# Properties predicted by machine learning (not first-principles results)

formula & space group & case & functional & work function φ [eV] \\
\hline
RhCo3In4 & P4/mmm & (110) surface & ML-DFT (r2SCAN) & 4.5 \\
Te$_{4}$Ti & P4/mcc & (210) facet & ML-DFT (r2SCAN) & 4.6 \\